Neural-network predictions for known or invented materials (not first-principles results):

According to ML-r2SCAN+rVV10 with HSE06 band edges, P63/mmc Hf2S(0001) on Fm-3m PoO2(111) (remark: this method failed a lab check) has an electron barrier of 0.00 eV.

At the ML-HSE06 + SOC level, GaAs1−xSbx (x = 0.4375)/InxGa1−xAs (x = 0.25) (substrate: GaAs(001)) (remark: this method failed a lab check) shows an electron barrier from the first layer into the second of -0.40 eV.

According to ML-DFT (r2SCAN), the (101) facet of YIn8Al7Sb16 (space group I-42m, tetragonal) has a surface energy of 0.58 J/m².

According to ML-DD-RSH-CAM, Va_Sn in Tl2SnTeS2 (space group Pnma, orthorhombic) (remark: further charges may be stable) has a transition level above valence band (+1/0) of 0.47 eV.

According to ML-DFT (r2SCAN), LaMgAlS2O2 (space group I-4m2, tetragonal) has a static dielectric constant of 13.8.

According to an ML model of a dielectric-dependent hybrid + SOC, BaTiO3/BaZrxGe1−xO3 (x = 0.5) (substrate: SrHfO3(001)) (remark: this method failed a lab check) has a hole barrier from the first layer into the second of 0.57 eV.

According to ML-DFT (r2SCAN), Y8Ag2Zn (space group R32) has a predicted band gap of 0.00 eV.

At the ML-DFT (r2SCAN) level, the (111) facet of monoclinic rubidium molybdate (from the bulk band edges) shows an ionization potential of 5.76 eV.

At the ML-DFT (r2SCAN) level, Cd3CoBi8S16 (space group P6_3mc, hexagonal) shows a bulk modulus of 48.6 GPa.

At the ML-r2SCAN+rVV10 level, ScAs(100) on top of trigonal La2O3(0001) (remark: this method failed a lab check) shows a work of separation of 1.14 J/m².

According to ML-r2SCAN+rVV10, the (01-15) facet of La2MnAl3 (space group R-3m, rhombohedral) has a work function of 3.31 eV.

According to ML-r2SCAN with HSE06 band edges, Mg2La on a Si(110) substrate, with P segregation (remark: this method failed a lab check) has an electron barrier of 0.41 eV.